Estimated by a model fitted to DFT

formula  symmetry  case  functional  result
cubic Y2O3  No. 206  manganese in an interstitial position complexed with an yttrium vacancy  ML-HSE06  binding energy (positive if they attract) (v_Y(-3) + Mn_i(+3) → v_Y–Mn_i(0)) 4.79 eV
monoclinic hafnium zirconium oxide HfZrO4  No. 7  strontium at the hafnium position complexed with sodium at the zirconium position, ordered alloy phase  ML-predicted HSE06  binding energy (positive if they attract) (Fermi level at the host's own trapped hole's level) 0.58 eV
beta-Si3N4  -  manganese in an interstitial position complexed with silicon on the nitrogen site  ML-estimated HSE06  binding energy (positive if they attract) (Si_N(+1) + Mn_i(0) → Si_N–Mn_i(+1)) 1.74 eV
m-ZrO2  -  fluorine in an interstitial position complexed with phosphorus at the oxygen position  estimated HSE06  binding energy (positive if they attract) (P_O(+5) + F_i(-1) → P_O–F_i(+4)) 2.53 eV
α-Al2O3  R-3c  Sb on Al's site next to interstitial Co  estimated HSE06  binding energy (positive if they attract) (Sb_Al(+2) + Co_i(+1) → Sb_Al–Co_i(+3)) -0.81 eV
4H-SiC  -  phosphorus at the carbon position complexed with gold at the silicon position  ML-predicted HSE06  binding energy (positive if they attract) (Au_Si(-3) + P_C(+1) → Au_Si–P_C(-2)) 2.07 eV
hexagonal GeO2  -  cobalt in an interstitial position complexed with silicon at the oxygen position  ML-predicted HSE06  binding energy (positive if they attract) (Si_O(-1) + Co_i(+1) → Si_O–Co_i(0)) 2.27 eV
bixbyite In2O3  No. 206  lithium in an interstitial position complexed with nitrogen at the oxygen position  ML-HSE06  binding energy (positive if they attract) (N_O(+2) + Li_i(+1) → N_O–Li_i(+3)) -0.54 eV